Output of a DFT surrogate for real and hypothetical materials

ML-r²SCAN+rVV10 predicts that the (100) face of K₂S₃ (space group Pnma, #62) (from the bulk band edges) has a VBM depth below vacuum of 4.5 eV.